# Machine-learning estimates for possibly hypothetical materials

Ag2AsO5 (P21/c), (001) surface / ML-r2SCAN+U+rVV10 / surface energy γ 0.61 J/m^2
BaLi2CaSbP (F-43m, #216) / ML-r2SCAN / hole effective mass 0.55 mₑ